Compound, Symmetry, System, Theory, Remark, Result
"amorphous Ta–Ba–O (21.8 at.% Ta, 11.8 at.% Ba and 66.4 at.% O)", -, -, ML-r²SCAN+rVV10, a learned potential made the glass, formation energy -3.19 eV atom⁻¹
orthorhombic MgGaSnSb3, Imm2, -, ML-HSE06 with spin–orbit coupling, -, conduction-band effective mass 0.077 m_e
monoclinic Sr2CaNbO6, C2/m, -, ML-r²SCAN, -, ΔE_f -3.00 eV atom⁻¹
orthorhombic HgZn2SbI3, Pmm2, carriers: both, "ML-HSE06 with spin-orbit coupling where it matters, averaged at 300 K", -, avg. m_h* at the HSE06 level 0.276 m_e
LiRhO2(10-14) [R-3m] on top of HfO2(111) [Fm-3m], -, -, ML-r²SCAN+rVV10 with HSE06 band edges, -, hole barrier from LiRhO2 into HfO2 1.54 eV
α-strontium monoaluminate, -, -, ML-HSEsol, -, ΔE_f -3.27 eV atom⁻¹
monoclinic Sr5MgSi4Ag4O16, P2_1, -, ML-r²SCAN and HSE06, -, total (electronic + ionic) dielectric constant 10.9
LiAgCdCl4, Imma, -, ML-HSE, -, predicted bandgap energy 3.94 eV
monoclinic Ga3Al8BiO18, P2_1/m, -, ML-HSE, -, predicted bandgap energy 4.71 eV
BiOCl monolayer contacted by VTe2, -, -, ML-r²SCAN+rVV10 with HSE06 band edges, this method failed a lab check, n-SBH 0.18 eV
VCu8, P-3m1, -, ML-r²SCAN, -, predicted bandgap energy 0.00 eV
Sr8Cr7WO32, P1, -, ML-HSE, -, predicted bandgap energy 4.26 eV
Ca3PN(110) [Pm-3m] on top of MoS2(0001) [P6_3/mmc], -, -, ML-r²SCAN+rVV10 with HSE06 band edges, -, hole barrier from Ca3PN into MoS2 1.06 eV
"amorphous SiAlOxNy (Si:Al = 59:41, O:N = 29:71)", -, -, ML-r²SCAN with HSE06's shift, a learned potential made the glass; this method failed a lab check, predicted Tauc bandgap E_g 4.76 eV
orthorhombic SrSc2S4, Pnma, -, "ML-r²SCAN+rVV10, quasi-harmonic to first order", -, average linear CTE at 300 K (r2SCAN) 11.1 ppm/K
Li2Tl2US4, C2/m, at 300 K, ML-r²SCAN, -, k_L (no isotope scattering) 0.90 W/(m·K)
orthorhombic Ba2WO5, Pna2_1, -, ML-r²SCAN+U, -, shear modulus 39.7 GPa
AlAsP (P content 25%)/AlAsP (P content 6.25%) heterostructure on GaAs(001), -, -, ML-HSE06 with spin–orbit coupling, this method failed a lab check, electron barrier from AlAs0.75P0.25 into AlAs0.9375P0.0625 0.10 eV
MgNiPt4Al2, P4/mmm, -, ML-r²SCAN, -, unscreened plasma frequency 4.32 eV
monoclinic Sr3Ge2N2, P2_1/m, -, "ML-r²SCAN, from the Fermi surface", -, mean free-carrier plasma frequency ω_pl 2.30 eV
Pb(111) bonded to VB(111), -, -, ML-r²SCAN+rVV10, this method failed a lab check, separation work 1.79 J/m2
amorphous Mg75C17H8 at 2.123 g/cm³, -, -, ML-r²SCAN+rVV10, a learned potential made the glass, Young's modulus 57 GPa
orthorhombic Zn27Fe8Ge4, Fmm2, -, "ML-r²SCAN, quasi-harmonic to first order", -, average linear CTE at 300 K (r2SCAN) 19.0 ppm/K
amorphous Ga0.77Mg0.23O1.385, -, -, ML-r²SCAN+rVV10, a learned potential made the glass, formation energy -2.20 eV atom⁻¹
Fe2RhB2, P4/mbm, -, ML-r²SCAN, -, ΔE_f -0.23 eV atom⁻¹
rhombohedral MgVSe2, R-3m, -, "ML-r²SCAN+rVV10, averaged at 300 K", -, average effective mass of holes 3.3 m_e
monoclinic ZrV4N, C2/c, (100) surface plane, ML-r²SCAN, -, surface formation energy 2.50 J/m2
hexagonal lanthanum indium oxide, P6_3/mmc, -, ML-HSE, -, predicted bandgap energy 3.65 eV
monoclinic Sr2Ru3O8, C2/m, "(110) surface plane, from the bulk band edges", ML-HSE, -, valence band maximum below the vacuum level 4.81 eV
orthorhombic Ag2HgSiSe2S2, Pmn2_1, -, ML-r²SCAN+rVV10, -, incompressibility 54 GPa
β-Al0.5In0.5GaO3/β-Al1.25Ga0.75O3 on β-Al0.75Ga1.25O3(001), -, -, an ML model of a dielectric-dependent hybrid with spin–orbit coupling, this method failed a lab check, electron barrier from β-Al0.5In0.5GaO3 into β-Al1.25Ga0.75O3 1.28 eV
orthorhombic Ag3SbO3, Cmc2_1, "neutral Sb vacancy defect (VSb), under antimony-rich conditions", ML-r²SCAN, -, defect formation energy 4.70 eV